Estimated by a model fitted to DFT

At the ML-predicted r2SCAN+rVV10 level, Pnma Ni2Si(100) on P4/mmm FePt(001) shows a W_sep of 4.5 J/m^2.
According to ML-predicted r2SCAN+rVV10, a BaWO4 (101) (I41/a)/HfO2 (010) (Pbca) junction has a W_sep of 0.97 J/m^2.